Ca2Ir2RhGe3 (Cm) by ML-r²SCAN => plasma energy 3.9 eV
CoSe4 (C2/c, #15) by ML-HSEsol => estimated band gap Eg 0.0 eV
monolayer SnSe2 on Co(10-10) by ML-r2SCAN+rVV10 with HSE06 band edges (remark: this method failed a lab check) => barrier height ΦBn 0.3 eV
InAs/GaAs0.1875Sb0.8125 on InAs0.625P0.375(001) by ML-HSE06 + SOC (remark: this method failed a lab check) => valence band offset of InAs with respect to GaAs0.1875Sb0.8125 -0.5 eV
NaSeH (P21/m, #11) by ML-HSE06 => estimated band gap Eg 3.5 eV
NiPtSi2 (Pmn21, #31), Si–Pt antisite pair, charge: 0 by ML-r²SCAN => formation energy of a pair of neighbouring anti-site defects 1.8 eV
Sc4FeRh (C2/c) by ML-r²SCAN => plasma energy 1.9 eV
Nb3Ga2P (P4132, #213), neutral missing P atom (v_P), phosphorus-rich environment by ML-r²SCAN => ΔEf 3.1 eV
LaZn4Ga8 (I4/mmm, #139) by ML-r²SCAN => estimated band gap Eg 0.0 eV
SrMg3(CO3)4 (R32) by ML-r²SCAN => ion-clamped dielectric constant 2.6
TiZnTaOx glass (Ti:Zn:Ta = 79:16:5) by ML-r2SCAN+rVV10 (remark: a learned potential made the glass) => modulus of elasticity in tension 119 GPa
Ca14Fe4Si7N17 (P42/mbc, #135) by ML-r²SCAN => rigidity modulus 69 GPa
BaSe (100) [Fm-3m] on a Ge (110) [Fd-3m] substrate, lattice match 2 by ML-r2SCAN+rVV10 with HSE06 band edges => valence band offset of BaSe with respect to Ge -1.8 eV
β-Ga2O3/β-AlGaO3 heterojunction on a (001) β-AlIn0.25Ga0.75O3 substrate by an ML model of a dielectric-dependent hybrid + SOC (remark: this method failed a lab check) => valence band offset of β-Ga2O3 with respect to β-AlGaO3 0.1 eV
K2AuAsS4 (P21/m, #11) by ML-HSE06 => ion-clamped dielectric constant 4.3
Bi3In5O12 (Ia-3d, #230), (110) face by ML-r²SCAN => ionization potential 5.7 eV
Sr(111) on TaN-ended Ta2N(−12−11) (ε-Fe2N structure) by ML-r2SCAN+rVV10 (remark: this method failed a lab check) => ideal work of separation (W_sep) 1.8 J/m^2
KEuZn2Te4 (P4mm, #99) by ML-r2SCAN+rVV10 => estimated band gap Eg 0.0 eV
Ge–Si–Te–S glass (19 at.% Ge, 14 at.% Si, 55 at.% Te and 12 at.% S) by ML-r2SCAN+rVV10 (remark: a learned potential made the glass) => energy of formation ΔEf -0.1 eV atom⁻¹
Mn2Ru5 (C2/c, #15), (10-1) face by ML-RPBE => *OH adsorption energy ΔE from RPBE -0.5 eV
Lu2IrO6 (P42/mnm, #136) by ML-r²SCAN => enthalpy of formation -2.4 eV atom⁻¹
Ba4Ru3Sn20 (Pm-3n, #223), (110) face by ML-r²SCAN => γ_surf 0.6 J/m^2
MgPt(GaO3)2 (R-3, #148) by ML-r²SCAN (remark: without LO-TO splitting) => ω_max(Γ) 685 cm-1
MgY/ZnSe (110) Schottky contact by ML-r²SCAN => interfacial energy γ -2.3 J/m^2